Machine-learning estimates, not calculations

formula, symmetry, case, theory, remark, result
α-Al2O3, -, Mo on Al's site next to S on O's site, ML-estimated HSE06, shallow levels aren't counted, energy of the -2/-3 transition below the conduction band bottom 0.1 eV
wurtzite GaN, -, Mg at a site normally held by Ga next to substitutional Sr on the Ga site, ML-estimated HSE06, -, E_B (neutral) 0.84 eV
HfO2, Pca21, Mg on Hf's site next to Te on O's site, surrogate HSE06, -, binding energy of the pair in charge state +4 4.26 eV